| Crystal | Theory | Remark | ε(0) |
|---|---|---|---|
| amorphous Sn53Zn35Mg12 oxide | ML-r²SCAN | a learned potential made the glass | 14.2 |
| melt-quenched amorphous NiPSe (atomic ratio Ni:P:Se = 31:3:66) | ML-r²SCAN | a learned potential made the glass | 12.5 |
| melt-quenched amorphous InGeAsSe (atomic ratio In:Ge:As:Se = 14:35:17:34) | ML-r²SCAN | a learned potential made the glass | 23.1 |
| melt-quenched amorphous La₁₇.₄Hf₁₃.₄Si₅.₄O₆₃.₈ | ML-r²SCAN | a learned potential made the glass | 19.5 |
| melt-quenched amorphous InGeTe (atomic ratio In:Ge:Te = 29:30:41) | ML-r²SCAN | a learned potential made the glass | 29.4 |
| melt-quenched amorphous Hf₂₀.₈Sr₈Zr₄.₇Al₂.₉O₆₃.₅ | ML-r²SCAN | a learned potential made the glass | 16.8 |
| melt-quenched amorphous In₂₂.₃Sn₈.₂Hf₅.₆Al₁.₁O₆₂.₈ | ML-r²SCAN | a learned potential made the glass | 16.3 |
| melt-quenched amorphous Si₁₇Ti₁₆.₃O₆₆.₇ | ML-r²SCAN | a learned potential made the glass | 9.2 |
| amorphous Al78Ti11Si11 oxide | ML-r²SCAN | a learned potential made the glass | 9.2 |
| amorphous Cu62Al29Hf9 oxide | ML-r²SCAN | a learned potential made the glass | 12.5 |
| amorphous N44Si24B15H17 at 2.541 g/cm³ | ML-r²SCAN | a learned potential made the glass | 7.23 |
| melt-quenched amorphous SnSeS (atomic ratio Sn:Se:S = 4:89:7) | ML-r²SCAN | a learned potential made the glass | 8.3 |